Surrogate-model predictions

wurtzite AlN, vacancy on the N sublattice in the first coordination shell of the In_Al substitutional defect | ML-HSE06 (remark: shallow levels aren't counted) | energy of the 0/-1 transition above the valence band top: 4.42 eV
SiGe, ordered as zinc blende (the real alloy is random), N_Si substitution paired with an extra, interstitial Mn atom | ML-estimated HSE06 (remark: shallow levels aren't counted) | transition level for +1/0 relative to the VBM: 0.45 eV
cubic diamond (C), nearest-neighbour configuration of substitutional Si on the C site and Bi occupying one C site | surrogate HSE06 (remark: shallow levels aren't counted) | 0/-1 charge-state transition energy above the VBM: 3.56 eV
α-Al2O3 (R-3c), Mn_i defect next to substitutional Cl on the O site | surrogate HSE06 (remark: shallow levels aren't counted) | position of the +3/+2 level above the VBM: 2.99 eV
Hf0.5Zr0.5O2 in hafnia's polar orthorhombic form, with Hf and Zr in alternate (001) planes, P_Zr-V_Zr pair | surrogate HSE06 (remark: shallow levels aren't counted) | +1/0 ionization level above the VBM: 1.44 eV
wurtzite ZnO, C on O's site next to S on O's site | ML-estimated HSE06 (remark: shallow levels aren't counted) | +2/+1 thermodynamic level (from VBM): 1 eV
crystalline InGaZnO4, with Ga and Zn ordered in rows, one P atom in place of a host O atom as a nearest neighbour of a single Mg atom replacing Zn | surrogate HSE06 (remark: shallow levels aren't counted) | transition level above valence band (+1/0): 1.99 eV
β-Si3N4, substitutional Zr on the Si site paired with I substituting for N at nearest-neighbour distance | ML-HSE06 (remark: shallow levels aren't counted) | transition level for -1/-2 relative to the VBM: 4.91 eV
wurtzite GaN (P63mc), La_Ga substitutional defect directly beside Y substituting for Ga | estimated HSE06 (remark: shallow levels aren't counted) | +1/0 thermodynamic level (from VBM): 0.23 eV
monoclinic Ga2O3, Li interstitial directly beside an extra Cl atom between lattice sites | ML-predicted HSE06 (remark: shallow levels aren't counted) | position of the +1/0 level above the VBM: 3.04 eV
bixbyite In2O3 (Ia-3), complex of an interstitial In atom and substitutional Zr on the In site at nearest-neighbour separation | ML-HSE06 (remark: shallow levels aren't counted) | energy of the +2/0 transition above the valence band top: 2.58 eV
β-SiC, nearest-neighbour pair of the Cl-on-C substitution and the C_Si substitutional defect | surrogate HSE06 (remark: shallow levels aren't counted) | transition level above valence band (+2/+1): 1.52 eV
CuAu-I ordered InGaAs2 (P-4m2), complex of Sn on the Ga site and a vacant Ga site, an ordered alloy | estimated HSE06 (remark: shallow levels aren't counted) | ε(-1/-2) referenced to the valence band edge: 0.32 eV
monoclinic HfO2 (P21/c), Zr at a site normally held by Hf as a nearest neighbour of the Mo_Hf substitutional defect | estimated HSE06 (remark: shallow levels aren't counted) | position of the +2/+1 level above the VBM: 2.57 eV
bulk 2H-WSe2, N interstitial as a nearest neighbour of C substituting for Se | ML-HSE06 (remark: shallow levels aren't counted) | +1/0 level relative to the VBM: 0.45 eV
diamond cubic Si (Fd-3m), germanium atom occupying a silicon site paired with interstitial manganese | surrogate HSE06 (remark: shallow levels aren't counted) | thermodynamic charge transition level (+2/+1) from the valence band: 0.34 eV